ML-DFT-r2SCAN gives Sr2La4Sn3O2 in I4/mmm a cohesive energy with spin-orbit coupling of 4.80 eV/atom.